Estimated by a model fitted to DFT

HfO2 (Pca21), La_Hf substitutional defect next to the Na interstitial by ML-HSE06 -> complex binding energy with E_F at mid-gap 0.3 eV
4H-SiC, first-neighbour pair formed by one Li atom in place of a host Si atom and the Cl_C substitutional defect by ML-estimated HSE06 -> binding energy (positive if they attract) (Fermi level at the conduction band's bottom) 2.73 eV
w-AlN, nearest-neighbour configuration of Si substituting for N and Be occupying one Al site by ML-HSE06 -> neutral-state association energy 2.71 eV
BN (F-43m), Nb_B substitutional defect directly beside Hf at a site normally held by B by surrogate HSE06 -> binding energy (positive if they attract) (between neutral defects) 1.77 eV
α-quartz SiO2, B on the Si site paired with a C_i interstitial by estimated HSE06 -> binding energy (positive if they attract) (Fermi level at the conduction band's bottom) -0.95 eV
HfZrO4 (Pc), Ga_Hf-La_Zr pair, an ordered alloy by surrogate HSE06 -> pair binding energy at total charge -2 0.15 eV
wurtzite GaN, single F atom replacing N and the C_N substitutional defect side by side by estimated HSE06 -> binding energy (positive if they attract) (between neutral defects) 2.5 eV
α-Al2O3 (R-3c), nearest-neighbor pair of scandium in place of one aluminum atom and niobium at an aluminum site by ML-estimated HSE06 -> pair binding energy (Nb_Al(0) + Sc_Al(0) → Nb_Al–Sc_Al(0)) 0.36 eV
c-Si, 1NN complex of an extra Mn atom between lattice sites with a single N atom replacing Si by ML-HSE06 -> complex binding energy with E_F at the valence band's top 0.99 eV
HfSiO4 (I41/amd), As on Si's site next to B on Hf's site by estimated HSE06 -> binding energy (attraction positive) for As_Si(-1) + B_Hf(-3) → As_Si–B_Hf(-4) 0.42 eV
β-Ga2O3, nearest-neighbor pair of a vacant Ga site and Ag at a Ga site by surrogate HSE06 -> binding energy, neutral complex from neutral partners 1.55 eV
zinc-blende GaAs (F-43m), nearest-neighbor pair of a Fe atom at an interstitial site and a N atom occupying an As site by ML-HSE06 -> energy gain upon N_As(0) + Fe_i(+1) → N_As–Fe_i(+1) 0.12 eV
C (Fd-3m), substitutional S dopant paired with a vanadium interstitial defect by ML-estimated HSE -> pair binding energy (S_C[0] + vanadium_i[0] -> (S_C-vanadium_i)[0], isolated defects minus complex) 3.15 eV
MgO, complex formed by vanadium in an interstitial position and Be in an interstitial position by surrogate HSE06 -> Eb (EF at midgap, positive means attraction) -1.13 eV
bixbyite In2O3, one Zr atom in place of a host In atom next to an extra Cl atom between lattice sites by estimated HSE06 -> binding energy (positive if they attract) (Fermi level at the host's own trapped hole's level) -0.17 eV
monoclinic ZrO2, Ga substituting for O adjacent to F occupying one O site by estimated HSE06 -> energy gain upon F_O(0) + Ga_O(-2) → F_O–Ga_O(-2) 0.7 eV